Values estimated by a neural network for possibly hypothetical materials (not calculations).

amorphous Ag82Ba18 oxynitride with 45% N; ML-r2SCAN with HSE06's shift (remark: a learned potential made the glass; this method failed a lab check); estimated band gap energy by the Tauc method: 1.7 eV